ML estimates for known or invented materials (not simulated directly).

Task: estimate the ML-r2SCAN result for Cu2TlAsS4 [#40] (temperature: 300).
Answer: mean κ_lat at 300 K with no phonon–isotope scattering (r2SCAN phonon BTE) 0.5 W/(m K)

Task: estimate the ML-HSE06 + spin-orbit coupling result for a ZnxCd1−xSe (x = 0.6875)/Si1−xGex (x = 0.15625) heterostructure (substrate: Ge(110)) (remark: this method failed a lab check).
Answer: valence band offset ΔE_v (positive if lower in Si0.84375Ge0.15625) -0.8 eV

Q: What does ML-r2SCAN give for the Ru impurity in Ti at T = 550 K?
A: The Gibbs free energy of grain boundary segregation is -0.5 eV.

Q: What does ML-r²SCAN+U give for VPO5H [#2]?
A: The formation energy is -2.2 eV/atom.